Calculated results with some random noise added

| Crystal | Space group | System | Theory | Remark | Result |
|---|---|---|---|---|---|
| diamond (carbon) | - | beryllium–phosphorus defect pair (Be_C–P_C) | approximate HSE06 | - | acceptor level (0/-) above E_v 1.99 eV |
| alpha-Al2O3 | R-3c | C on Al's site next to a vacancy of Al | approximate HSE06 | - | triple donor level (3+/2+) above E_v 0.29 eV |
| Si (elemental silicon) | - | gold–selenium defect pair (Au_Si–Se_Si) | approximate HSE06 | - | E_bind (positive means attraction) for (Au_Si–Se_Si)• from Au_Si× + Se_Si• 1.95 eV |
| monoclinic zirconium oxide | - | vacancy-assisted diffusion of substitutional fluorine on oxygen sites, q = +1 | approximate HSE06 | - | migration barrier in the (1 0 0) plane 2.87 eV |
| polar orthorhombic hafnium dioxide | Pca21 | strontium–titanium defect pair (Sr_Hf–Ti_Hf) | approximate HSE06 | - | triple acceptor level (2-/3-) above E_v 4 eV |
| HfZrO4 (hafnium zirconate) | Pc | fluorine–vacancy defect pair (F_O–V_Zr), ordered alloy phase | approximate HSE06 | F_O–v_Zr can rearrange into a lower defect; v_Zr can rearrange into a lower defect | E_bind (positive means attraction) for Fermi energy at mid-gap 1.7 eV |
| quartz (silicon dioxide) | P3221 | carbon–tin defect pair (C_O–Sn_Si) | approximate HSE06 | - | acceptor level (0/-) above E_v 4.33 eV |
| rutile germanium oxide | - | vacancy-assisted diffusion of substitutional hafnium on germanium sites, q = -4 | approximate r²SCAN | - | E_mig along [1 1 0] 3.28 eV |
| GaN (gallium(III) nitride) | - | manganese–vacancy defect pair (Mn_Ga–V_Ga) | approximate HSE06 | - | E_bind (positive means attraction) for neutral defects 1.16 eV |
| AlN (aluminium nitride) | - | germanium–hafnium defect pair (Ge_Al–Hf_Al) | approximate HSE06 | - | E_bind (positive means attraction) for neutral defects 1.66 eV |
| zinc-blende SiGe | - | antimony–oxygen defect pair (Sb_Si–O_i), ordered alloy phase | approximate HSE06 | - | transition level (+/-) above E_v 1.05 eV |
| rock-salt titanium monocarbide | - | vacancy-assisted diffusion of substitutional platinum on titanium sites | approximate r²SCAN | The search reached its limit of time before it had tried every likely hop, so a lower path is likelier than usual; In r2SCAN the search met a form with two or more host atoms on other elements' sites, 3.2 eV under the path's top; The C atoms round a vacancy of Ti can bond to each other in many ways, of which a search meets only some | 3D migration barrier 6.02 eV |